Estimated by a model fitted to DFT

{"formula": "Mn2Au(001) [I4/mmm] grown on Ca2SiO4(100) [Pnma]", "xc": "ML-estimated r2SCAN+rVV10", "remark": "this method failed a lab check: work of separation", "work of separation W_sep [J m-2]": 1.04}